Note: every value here is a machine-learned estimate of the named method's result; none was calculated or measured. Some random noise has been added.

We report the ML-r2SCAN interface segregation energy (lowest-energy interface site minus semiconductor bulk site) for Ta2Ni on Si(001) with substitutional Mg at the interface (remark: an idealized interface) as about -3.5 eV.
Q: What is the ML-r2SCAN best-site segregation energy (interface minus semiconductor interior) for an interstitial W atom at the junction of amorphous Zr0.9Y0.1O1.95 and Si(001) (remark: an idealized interface; a learned potential made the glass)? A: about 0.21 eV.
The ML-r2SCAN number for the interfacial segregation energy (energy at the preferred interface site, taking the semiconductor interior as zero) of the Sn-on-Si substitution at the buried interface of RhSi (FeSi type)-covered Si(001) (remark: an idealized interface) is -0.9 eV.
Next is In on a host lattice site at the junction of ZrGe and Si(001) (remark: an idealized interface), where ML-r2SCAN puts the segregation energy (minimum dopant energy over interface sites minus its energy within the semiconductor) at -1.7 eV.
In the ML-r2SCAN description of an interstitial C atom at an interface site in the Pb (fcc)/Si(111) stack (remark: an idealized interface), the segregation energy (energy change on moving the dopant from inside the semiconductor to its most stable interface site) is -0.8 eV.
